{"formula": "Al0.5In0.5Sb/InP0.3125As0.6875 on a (001) InP substrate", "xc": "ML-HSE06 + spin-orbit coupling", "remark": "this method failed a lab check", "valence band offset of In0.5Al0.5Sb with respect to InAs0.6875P0.3125 [eV]": 0.8}
{"formula": "Zn0.75Cd0.25O/Ga0.6875Al0.3125N on a (0001) GaN substrate", "xc": "ML-HSE06 + spin-orbit coupling", "remark": "this method failed a lab check", "valence band offset of Cd0.25Zn0.75O with respect to Al0.3125Ga0.6875N [eV]": 0.4}
{"formula": "CdS/In0.8125Ga0.1875As0.5P0.5 on a (110) Ge substrate", "xc": "ML-HSE06 + spin-orbit coupling", "remark": "this method failed a lab check", "valence band offset of CdS with respect to In0.8125Ga0.1875As0.5P0.5 [eV]": -1.3}
{"formula": "Al0.25In0.75P/Al0.9375In0.0625As on a (001) GaP substrate", "xc": "ML-HSE06 + spin-orbit coupling", "remark": "this method failed a lab check", "valence band offset of In0.75Al0.25P with respect to In0.0625Al0.9375As [eV]": -0.1}
{"formula": "Cd0.3125Hg0.6875Te/Mg0.9375Zn0.0625Te on a (001) MgTe substrate", "xc": "ML-HSE06 + spin-orbit coupling", "remark": "this method failed a lab check", "valence band offset of Hg0.6875Cd0.3125Te with respect to Zn0.0625Mg0.9375Te [eV]": 1.0}
{"formula": "Mg0.125Cd0.875S/Ge on a (110) Si substrate", "xc": "ML-HSE06 + spin-orbit coupling", "remark": "this method failed a lab check", "valence band offset of Cd0.875Mg0.125S with respect to Ge [eV]": -2.0}
{"formula": "AlN/In0.1875Al0.5Ga0.3125N on a (0001) GaN substrate", "xc": "ML-HSE06 + spin-orbit coupling", "remark": "this method failed a lab check", "valence band offset of AlN with respect to In0.1875Al0.5Ga0.3125N [eV]": -0.4}
{"formula": "Hg0.25Cd0.6875Mg0.0625Se0.4375Te0.5625/AlSb0.5As0.5 on a (110) InAs0.9375Sb0.0625 substrate", "xc": "ML-HSE06 + spin-orbit coupling", "remark": "this method failed a lab check", "valence band offset of Hg0.25Cd0.6875Mg0.0625Se0.4375Te0.5625 with respect to AlAs0.5Sb0.5 [eV]": -0.2}
{"formula": "Ge0.90625Si0.09375/MgS on a (001) Zn0.625Cd0.375S substrate", "xc": "ML-HSE06 + spin-orbit coupling", "remark": "this method failed a lab check", "valence band offset of Si0.09375Ge0.90625 with respect to MgS [eV]": 2.5}
{"formula": "InAs/In0.4375Ga0.5625As0.3125Sb0.6875 on a (001) InP substrate", "xc": "ML-HSE06 + spin-orbit coupling", "remark": "this method failed a lab check", "valence band offset of InAs with respect to In0.4375Ga0.5625As0.3125Sb0.6875 [eV]": -0.6}
{"formula": "GaAs/GaP0.375As0.625 on a (001) AlAs0.6875P0.3125 substrate", "xc": "ML-HSE06 + spin-orbit coupling", "remark": "this method failed a lab check", "valence band offset of GaAs with respect to GaAs0.625P0.375 [eV]": 0.2}
{"formula": "Ge0.03125Si0.96875/Ge0.40625Si0.59375 on a (001) Si0.90625Sn0.09375 substrate", "xc": "ML-HSE06 + spin-orbit coupling", "remark": "this method failed a lab check", "valence band offset of Si0.96875Ge0.03125 with respect to Si0.59375Ge0.40625 [eV]": -0.2}
{"formula": "Mg0.8125Zn0.1875S/Al0.1875In0.8125P on a (001) InP substrate", "xc": "ML-HSE06 + spin-orbit coupling", "remark": "this method failed a lab check", "valence band offset of Zn0.1875Mg0.8125S with respect to In0.8125Al0.1875P [eV]": -1.5}
{"formula": "Ga0.5Al0.5N/In0.125Al0.5625Ga0.3125N on a (0001) In0.25Ga0.75N substrate", "xc": "ML-HSE06 + spin-orbit coupling", "remark": "this method failed a lab check", "valence band offset of Al0.5Ga0.5N with respect to In0.125Al0.5625Ga0.3125N [eV]": 0.0}
{"formula": "ZnTe0.8125S0.1875/AlSb0.5As0.5 on a (001) GaSb substrate", "xc": "ML-HSE06 + spin-orbit coupling", "remark": "this method failed a lab check", "valence band offset of ZnS0.1875Te0.8125 with respect to AlAs0.5Sb0.5 [eV]": -0.2}
{"formula": "Ga0.25In0.75As/GaP0.25As0.75 on a (110) InP substrate", "xc": "ML-HSE06 + spin-orbit coupling", "remark": "this method failed a lab check", "valence band offset of In0.75Ga0.25As with respect to GaAs0.75P0.25 [eV]": 0.0}
{"formula": "GaSb0.5625As0.4375/In0.4375Al0.5625As0.3125Sb0.6875 on a (001) GaSb substrate", "xc": "ML-HSE06 + spin-orbit coupling", "remark": "this method failed a lab check", "valence band offset of GaAs0.4375Sb0.5625 with respect to In0.4375Al0.5625As0.3125Sb0.6875 [eV]": 0.3}
{"formula": "Si0.46875Ge0.5Sn0.03125/AlAs0.6875P0.0625Sb0.25 on a (110) Ge substrate", "xc": "ML-HSE06 + spin-orbit coupling", "remark": "this method failed a lab check", "valence band offset of Si0.46875Ge0.5Sn0.03125 with respect to AlAs0.6875P0.0625Sb0.25 [eV]": 0.4}
{"formula": "InAs/Al0.6875Ga0.3125As0.625P0.375 on a (001) GaAs substrate", "xc": "ML-HSE06 + spin-orbit coupling", "remark": "this method failed a lab check", "valence band offset of InAs with respect to Al0.6875Ga0.3125As0.625P0.375 [eV]": 0.8}
{"formula": "Ga0.5625In0.4375As/In0.1875Ga0.8125As0.75Sb0.25 on a (001) GaAs substrate", "xc": "ML-HSE06 + spin-orbit coupling", "remark": "this method failed a lab check", "valence band offset of In0.4375Ga0.5625As with respect to In0.1875Ga0.8125As0.75Sb0.25 [eV]": -0.3}
{"formula": "In0.125Ga0.875As0.5625P0.4375/AlP on a (001) GaAs substrate", "xc": "ML-HSE06 + spin-orbit coupling", "remark": "this method failed a lab check", "valence band offset of In0.125Ga0.875As0.5625P0.4375 with respect to AlP [eV]": 0.8}
{"formula": "AlSb0.9375As0.0625/Ga0.8125In0.1875Sb on a (001) GaSb substrate", "xc": "ML-HSE06 + spin-orbit coupling", "remark": "this method failed a lab check", "valence band offset of AlAs0.0625Sb0.9375 with respect to In0.1875Ga0.8125Sb [eV]": -0.6}
{"formula": "InAs/In0.875Ga0.125As0.8125Sb0.1875 on GaSb(110)", "xc": "ML-HSE06 + spin-orbit coupling", "remark": "this method failed a lab check", "valence band offset of InAs with respect to In0.875Ga0.125As0.8125Sb0.1875 [eV]": -0.2}
{"formula": "Al0.625In0.375As0.4375P0.5625/AlSb0.4375As0.5625 on a (110) InP substrate", "xc": "ML-HSE06 + spin-orbit coupling", "remark": "this method failed a lab check", "valence band offset of Al0.625In0.375As0.4375P0.5625 with respect to AlAs0.5625Sb0.4375 [eV]": -0.4}
{"formula": "Cd0.25Mg0.75Se0.6875Te0.3125/Ga0.25In0.75As on a (001) AlSb substrate", "xc": "ML-HSE06 + spin-orbit coupling", "remark": "this method failed a lab check", "valence band offset of Cd0.25Mg0.75Se0.6875Te0.3125 with respect to In0.75Ga0.25As [eV]": -1.0}
{"formula": "Al0.9375Ga0.0625As0.5P0.5/Cd0.1875Mg0.8125S on ZnSe(001)", "xc": "ML-HSE06 + spin-orbit coupling", "remark": "this method failed a lab check", "valence band offset of Al0.9375Ga0.0625As0.5P0.5 with respect to Cd0.1875Mg0.8125S [eV]": 1.8}
{"formula": "Sn0.0625Si0.9375/Ge0.0625Si0.9375 on a (110) Si substrate", "xc": "ML-HSE06 + spin-orbit coupling", "remark": "this method failed a lab check", "valence band offset of Si0.9375Sn0.0625 with respect to Si0.9375Ge0.0625 [eV]": 0.2}
{"formula": "Ga0.5In0.5Sb/AlSb on a (001) GaSb substrate", "xc": "ML-HSE06 + spin-orbit coupling", "remark": "this method failed a lab check", "valence band offset of In0.5Ga0.5Sb with respect to AlSb [eV]": 0.6}
{"formula": "Al0.875Ga0.125As0.0625Sb0.9375/Ga0.25In0.75As on a (001) InAs substrate", "xc": "ML-HSE06 + spin-orbit coupling", "remark": "this method failed a lab check", "valence band offset of Al0.875Ga0.125As0.0625Sb0.9375 with respect to In0.75Ga0.25As [eV]": 0.2}
{"formula": "Al0.25Ga0.75As/In0.1875Ga0.8125As on Al0.125Ga0.875As(001)", "xc": "ML-HSE06 + spin-orbit coupling", "remark": "this method failed a lab check", "valence band offset of Al0.25Ga0.75As with respect to In0.1875Ga0.8125As [eV]": -0.2}
{"formula": "InAs0.375P0.3125Sb0.3125/Ga0.5625Al0.4375Sb on a (001) InP substrate", "xc": "ML-HSE06 + spin-orbit coupling", "remark": "this method failed a lab check", "valence band offset of InAs0.375P0.3125Sb0.3125 with respect to Al0.4375Ga0.5625Sb [eV]": -0.2}
{"formula": "In0.375Ga0.625As/AlAs on Zn0.625Cd0.375Se(001)", "xc": "ML-HSE06 + spin-orbit coupling", "remark": "this method failed a lab check", "valence band offset of In0.375Ga0.625As with respect to AlAs [eV]": 0.5}